# Predictions of a model fitted to DFT for real and hypothetical materials (not first-principles results)

Compound & Symmetry & Functional & Remark & Result \\
\hline
Sc2GaN & I4/mmm & ML-PBEsol & - & modulus of rigidity 75 GPa \\
β-(AlxGa1−x)2O3 (x = 0.625)/β-Ga2O3 interface on a (010) β-Ga2O3 substrate & - & an ML model of a dielectric-dependent hybrid with spin–orbit coupling & this method failed a lab check & band offset CBM(β-Ga2O3) − CBM(β-Al1.25Ga0.75O3) -1.28 eV \\